Approximate values from a learned model (not calculations)

ML-r²SCAN+rVV10 with HSE06 band edges run on P6₃/mmc Co(0001) on a R-3 ZnPtF₆(01-12) substrate (remark: this method failed a lab check) finished: electron Schottky barrier = 1.21 eV
ML-r²SCAN+rVV10 with HSE06 band edges run on I4₁md NbAs(001) on a R-3m LaCuO₂(01-12) substrate (remark: this method failed a lab check) finished: electron Schottky barrier = 1.13 eV
ML-r²SCAN+rVV10 with HSE06 band edges run on I4/mmm Hf₃Te₂(001) on a P4₂/mnm GeO₂(100) substrate (remark: this method failed a lab check) finished: electron Schottky barrier = -0.07 eV
ML-r²SCAN+rVV10 with HSE06 band edges run on Fm-3m LuS(100) on an Imm2 SrSi₆N₈(100) substrate (remark: this method failed a lab check) finished: electron Schottky barrier = 1.62 eV
ML-r²SCAN+rVV10 with HSE06 band edges run on P6₃/mmc Mg(0001) on a F-43m ZnTe(110) substrate (remark: this method failed a lab check) finished: electron Schottky barrier = 0.99 eV
ML-r²SCAN+rVV10 with HSE06 band edges run on P63/mmc Cd(0001) on P-6m2 GaSe(0001) (remark: this method failed a lab check) finished: electron Schottky barrier = 0.26 eV
ML-r²SCAN+rVV10 with HSE06 band edges run on Fddd TiGe₂(111) on a P2₁/c Bi₂O₃(10-1) substrate (remark: this method failed a lab check) finished: electron Schottky barrier = 1.14 eV
ML-r²SCAN+rVV10 with HSE06 band edges run on P6₂22 NbGe₂(0001) on a P6₃/mmc Mg₃BN₃(10-10) substrate (remark: this method failed a lab check) finished: electron Schottky barrier = 0.79 eV
ML-r²SCAN+rVV10 with HSE06 band edges run on Fm-3m ZrB₁₂(111) on a P4₂/mnm ZnF₂(100) substrate (remark: this method failed a lab check) finished: electron Schottky barrier = 1.44 eV
ML-r²SCAN+rVV10 with HSE06 band edges run on Fm-3m Ag(111) on a Pm-3m Ca₃BiN(110) substrate (remark: this method failed a lab check) finished: electron Schottky barrier = 0.98 eV
ML-r²SCAN+rVV10 with HSE06 band edges run on Fm-3m Al(100) on a Cmcm MgTi₂O₅(001) substrate (remark: this method failed a lab check) finished: electron Schottky barrier = 0.53 eV
ML-r²SCAN+rVV10 with HSE06 band edges run on P6₃/mmc C(0001) on a P4/nmm ThOTe(001) substrate (remark: this method failed a lab check) finished: electron Schottky barrier = -0.03 eV